Estimates, from a fitted model

For each compound: ML-estimated work function [electron volts]; ML-estimated point of fusion [kelvin]; ML-estimated thermal conductivity [W/(m K)]
Sr0.2Cu0.8Ba: 2.5, 760, 2.5
Fe2O: 4.1, 1500, 11
Sb6Tb: 4.4, 950, 10
Si0.38Ge0.62: 4.8, 1300, 59
Ge1.01Te0.25S0.75: 5.0, 840, 0.9
AsFeK: 2.2, 1200, 5.0
Nb2SnTe4: 4.5, 1400, 1.2
Ba0.9Sn0.1CuTeF: 4.6, 1300, 1.1
AlSeSi: 5.2, 1400, 16
Ag3P5S18Zr2: 5.6, 1000, 1.2
cubic Sn6Sr (Pm-3m): 4.0, 690, 15
Hf5Si4: 4.2, 2600, 17
Si0.6Ge0.4O2: 5.7, 1400, 7.2
Er0.94Dy0.06: 3.2, 1700, 9
Tb0.49Ta0.51C0.94: 3.4, 3100, 21
CdS0.75O0.25: 4.8, 1500, 5.0
CaCuS0.15Se0.85F: 4.7, 1500, 1.5
B6Sc: 5.2, 2400, 51
monoclinic HgMn5Te6 (C2/m): 4.7, 1200, 1.3
ScH4CN7: 5.0, 630, 2.2
Ba3Se4Tl2: 3.7, 1300, 0.8
Ag2C4N4O4Zn: 5.3, 580, 1.2
Ce0.9Pr0.1B6.2: 2.6, 2900, 42
CH6NHfCl3: 5.0, 560, 1.3